These calculated values have been blurred a little, so none is exact

[approximate HSE06] baddeleyite-type HfO2, Ti_Hf-F_i pair (remark: Ti_Hf–F_i can rearrange into a lower defect): transition level above valence band (-1/-2) = 3.39 eV